Estimates, from a fitted model

For each compound: ML-estimated formation enthalpy [eV/at.]; ML-estimated rigidity modulus [GPa]; ML-estimated thermal conductivity k [W/(m K)]; ML-estimated elastic modulus E [GPa]; ML-estimated Debye temperature [K]
Ni₂TbAl: -0.53 44.3 24.6 120 307
Yb2Mn2S5: -1.64 30.1 2.03 76 266
Te₁₀Sb₇: -0.12 17.9 1.58 46 161
C20S4Br28: 0.11 4.68 1.24 12 133
PrDyNb₂CuO₉: -3.01 63 1.66 160 418
K2Pb0.8Sn0.2O3: -1.53 19.7 1.54 51 252
H2C10Br3Cl15: -0.11 4.19 1.35 11 165
SbS2: -0.25 17.9 2.02 42 218
ScCaF₅: -4.22 37.7 4.25 100 453
Si₀.₉Ge₀.₁S₀.₈₉: -0.52 21.7 3.27 53 340
BAu₂: 0.19 33.1 33.0 90 190
CsH₂BrO: -1.42 6.0 0.78 15 150
Sm₀.₇Y₀.₃CoSe₂.₉₈₂: -1.23 34.9 1.04 90 255
LaW6O12: -2.17 79 4.94 200 397
VSi₃: -0.31 136 17.9 320 741
Fe2Sn5: -0.02 43.5 5.9 110 278
Ti₀.₉₂Sc₀.₀₈N: -1.80 187 39.2 450 860
Rb3BN2: -0.55 9.7 1.55 26 187
Al₅AgTe₈: -0.56 17.7 1.64 44 202
Nd5P3: -1.35 33.8 7.7 90 259
La0.91Y0.09H3: -0.61 42.0 3.54 100 398
GdMn₃: -0.14 46.8 4.37 120 293
Na₂Zr₆O₁₃: -3.52 73 2.75 190 520
LiPdNO: -0.70 45.1 9.7 110 395
BaW₂: 0.33 30.4 13.6 78 169
OsF₄: -1.68 17.0 3.14 43 223
Li₆V₂C₆O₁₇: -2.00 33.4 3.41 80 523
Ca₇Ge₂H₆O₁₄: -2.45 31.9 3.04 80 449
Li₂O₂Zn: -1.98 55 7.8 140 585
NdO₃: -2.39 44.8 2.44 120 364
RuF₂O: -1.57 33.6 6.2 90 333
GdTe₂: -1.35 28.1 15.2 72 203